Estimated by a model fitted to DFT

tetragonal FePt(101) on an orthorhombic FeAl6(111) substrate by ML-r2SCAN+rVV10 -> work of separation 3.6 J/m²
BaO-ended BaTiO3(001) with a Ru(0001) overlayer by ML-r2SCAN+rVV10 (remark: this method failed a lab check: a work of adhesion's change between two substrates) -> work of separation 0.9 J/m²